Ba5Sb2Se2 (C2/m, No. 12) by ML-r²SCAN+rVV10 -> formation energy -1.7 eV/atom
C9H8O4S (P-1, No. 2) by ML-r²SCAN+rVV10 and HSE06 -> electronic permittivity 3.0
Cr3Al2Si4 (Fdd2), (010) surface by ML-r2SCAN -> work function 4.3 eV
GaSb3Te6 (R3m), (11-20) surface by an ML model of the study of adsorption in HSE06 (starting from r²SCAN's structures) -> adsorption energy of NH3 by HSE06 -0.6 eV
barium silver gold sulfide (BaAgAuS2) (Cmme, No. 67) by ML-r²SCAN+rVV10 -> electron effective mass 0.4 m_e
bilayer Mn(OH)2 by ML-r²SCAN+rVV10 (remark: this method failed a lab check) -> work of separation 0.57 J/m²
Ni3Sn4(100) (C2/m) on PdCoO2(01-12) (R-3m) by ML-r²SCAN+rVV10 (remark: this method failed a lab check) -> work of separation 2.1 J/m²
Ti2GaN(0001) (P6_3/mmc) on Al2O3(0001) (R-3c) by ML-r²SCAN+rVV10 (remark: this method failed a lab check) -> work of separation 1.9 J/m²